Approximate values: calculated results with some random noise added.

Evaluating the GB segregation energy at the energetically preferred site for Zr in Ir at 750 K with approximate DFT (r2SCAN) gives -1.0 eV.
With exchange and correlation described by approximate hybrid DFT (HSE06), the change in the band offsets of In₀.₅Al₀.₅P relative to In₀.₅Ga₀.₅P for O_P at the In₀.₅Al₀.₅P/In₀.₅Ga₀.₅P(001) interface (sheet concentration of 1.55×10¹⁴ atoms/cm²) is about -0.01 eV.
The approximate r2SCAN+rVV10 with HSE06 band edges result for the CBO (film relative to the substrate) of Cmcm MgTi2O5(110) on Pnma SrCO3(101) is about -2.55 eV.
Q: What is the approximate hybrid DFT (HSE06) metastable acceptor ionization energy (0/1−) for C on Al's site next to Zr on Al's site in alpha-Al2O3 (R-3c) (remark: C_Al–Zr_Al(0) has rearranged away from the named sites)? A: 5.70 eV.
The approximate r2SCAN+rVV10 functional places the interface separation energy for the B-terminated TiB₂(0001)–Al₃Sc(111) interface at 3.84 J m-2.
According to approximate hybrid DFT (HSE06), the pair binding energy (neutral pair from neutral constituents, positive means attraction) for C on Al's site next to Hf on Al's site in α-Al2O3 (R-3c) (remark: C_Al–Hf_Al(0) has rearranged away from the named sites) equals about 3.58 eV.
Property: CBO (second layer relative to the first layer); system: the interface of β-Al₀.₇₅In₀.₂₅GaO₃ with β-Al₀.₅Ga₁.₅O₃ grown on β-Al₀.₇₅In₀.₂₅GaO₃(001); approximate dielectric-dependent hybrid + spin-orbit coupling value: -0.24 eV.
[approximate DFT (r2SCAN)] The energy of the interstitial configuration in the interior of silicon, measured from the primary interface site for the Li interstitial at the interface between Ge and the Si(110) substrate (sheet concentration of 1.59×10¹⁴ atoms/cm²) is 0.09 eV.
